Learned estimates of DFT results.

BaCaBiI [No. 5]; ML-r²SCAN+rVV10; valence-band separation E_v1 − E_v2 0.030 eV
BiSnTe3 [No. 162]; ML-r²SCAN+rVV10; valence-band separation E_v1 − E_v2 0.619 eV
RbBaLaCl6 [No. 163]; ML-r²SCAN+rVV10; valence-band separation E_v1 − E_v2 0.000 eV
Sr3Co2Te3S3 [No. 216]; ML-r²SCAN+rVV10; valence-band separation E_v1 − E_v2 0.041 eV
Cu3MgScSe4 [No. 65]; ML-r²SCAN; valence-band separation E_v1 − E_v2 0.006 eV
PbO(SeO3) [Ima2]; ML-r²SCAN; valence-band separation E_v1 − E_v2 0.058 eV
C9H9ClO2S [No. 2]; ML-r²SCAN+rVV10; valence-band separation E_v1 − E_v2 0.039 eV
BiOF [No. 14]; ML-r²SCAN+rVV10; valence-band separation E_v1 − E_v2 0.040 eV
CaLaAgTe3 [No. 63]; ML-r²SCAN; valence-band separation E_v1 − E_v2 0.009 eV
Sm2ZrS5 [No. 38]; ML-r²SCAN; valence-band separation E_v1 − E_v2 0.542 eV
Na3Ni2SbO6 [No. 151]; ML-r²SCAN; valence-band separation E_v1 − E_v2 0.006 eV
C4H8Cl2CdN8 [P21/c]; ML-r²SCAN+rVV10; valence-band separation E_v1 − E_v2 0.000 eV
Cs12LaAu3N6Cl2 [No. 63]; ML-r²SCAN+rVV10; valence-band separation E_v1 − E_v2 0.017 eV
Ti(SO4)2 [No. 12]; ML-r²SCAN+rVV10; valence-band separation E_v1 − E_v2 0.022 eV
KTaW2O8 [No. 15]; ML-r²SCAN; valence-band separation E_v1 − E_v2 0.006 eV
Sr2ZnP2 [No. 156]; ML-r²SCAN; valence-band separation E_v1 − E_v2 0.014 eV
CsGaBi2Te5 [No. 62]; ML-r²SCAN+rVV10; valence-band separation E_v1 − E_v2 0.002 eV
NaAgYBr5 [No. 15]; ML-r²SCAN+rVV10; valence-band separation E_v1 − E_v2 0.019 eV
MgCaZrO4 [No. 74]; ML-r²SCAN; valence-band separation E_v1 − E_v2 0.016 eV
Sc2TeO6 [No. 58]; ML-r²SCAN; valence-band separation E_v1 − E_v2 0.002 eV
Sr3Bi(BO3)3 [No. 148]; ML-r²SCAN; valence-band separation E_v1 − E_v2 0.522 eV
CsAl(BH4)4 [No. 70]; ML-r²SCAN; valence-band separation E_v1 − E_v2 0.001 eV
CsBaNa3Te3 [No. 2]; ML-r²SCAN+rVV10; valence-band separation E_v1 − E_v2 0.012 eV
Ra3Na3Sr3Li3I2O16 [No. 3]; ML-r²SCAN; valence-band separation E_v1 − E_v2 0.005 eV